Machine-learning estimates for real and hypothetical materials.

ML-r2SCAN with hybrid band edges run on GaN covered by a-Sm0.8Hf0.2O1.6 (remark: a learned potential made the glass; this method failed a lab check; 4f levels left out) finished: electron barrier = 1.41 eV
ML-r2SCAN with hybrid band edges run on Si covered by a-Y0.5Si0.5O1.5N0.17 (remark: a learned potential made the glass; this method failed a lab check) finished: electron barrier = 2.05 eV
ML-r2SCAN with hybrid band edges run on InAlAs2 covered by a-Ba0.8La0.2O1.1 (remark: a learned potential made the glass; this method failed a lab check) finished: electron barrier = 1.04 eV
ML-r2SCAN with hybrid band edges run on GaN covered by a-Si0.8P0.2S2.1 (remark: a learned potential made the glass; this method failed a lab check) finished: electron barrier = 2.39 eV